Please note that all values here are machine-learned estimates of the indicated method's results, not actual calculations or measurements. Some random noise has been added.

ML-estimated HSE06 | LaAlO3 (R-3c) containing a single In atom replacing La and the Fe_i defect as nearest neighbours | neutral complex binding energy | 2.35 eV
The defect binding energy (pair and separate parts all uncharged, positive means bound) that ML-estimated HSE06 assigns to an extra Co atom between lattice sites with one Zr atom in place of a host Mo atom as its nearest neighbour in MoS2 (P63/mmc) is 1.5 eV.
We consider monolayer MoS2 with an adsorbed S atom sitting right next to Li on the Mo sublattice, for which the ML-estimated HSE06 neutral-state binding energy is about 0.9 eV.
With ML-estimated HSE06, the binding energy (energy released when two neutral defects form a neutral pair) for the Cd-on-Ga substitution paired with Pt at an interstitial site at nearest-neighbour distance in β-Ga2O3 is about 3.82 eV.
We report the ML-estimated HSE06 pair stabilization energy (energy saved by combining two neutral defects into a neutral complex) for a complex of an interstitial F atom and a single Ti interstitial at nearest-neighbour separation in zinc-blende GaAs as 1.96 eV.
[ML-estimated HSE06] The binding energy for substitutional Mn on the La site paired with As on the Al sublattice at nearest-neighbour distance in LaAlO3 (R-3c) (remark: all defects neutral) is 1.41 eV.
Estimated pair binding energy (energy of the isolated neutral defects minus that of the neutral pair) for Ru occupying one Zn site and a single Zn vacancy side by side in ZnO (P63mc) (ML-estimated HSE06): 3.14 eV.
Our ML-estimated HSE06 estimate of the neutral-pair binding energy (positive when the pair is more stable than its separate neutral parts) for the B_Ga substitutional defect paired with one H atom in place of a host N atom at nearest-neighbour distance in wurtzite GaN is 1.24 eV.
In ML-estimated HSE06, the binding energy (drop in energy from two distant neutral defects to one neutral pair) associated with bixbyite Y2O3 with the N_i defect sitting right next to Au on the Y sublattice is 1.7 eV.
For a system consisting of W at a site normally held by Zn and one As atom in place of a host Zn atom on neighbouring sites in ZnS (F-43m) (remark: all defects neutral), the ML-estimated HSE06 defect-pair binding energy is about 2.1 eV.
The predicted binding energy (neutral pair relative to its separate neutral parts, positive if bound) for the 1NN complex of Zn occupying one Al site with an extra Zn atom between lattice sites in wurtzite AlN, using ML-estimated HSE06, is about 5.27 eV.
ML-estimated HSE06 | a pair of adjacent defects in AlN comprising the Cr_Al substitutional defect and O on the N sublattice (remark: all defects neutral) | defect-defect binding energy | about 0.65 eV
In the ML-estimated HSE06 description of the Bi_Se substitutional defect in the first coordination shell of substitutional Au on the Mo site in monolayer MoSe2, the binding energy (drop in energy from two distant neutral defects to one neutral pair) is 1.4 eV.
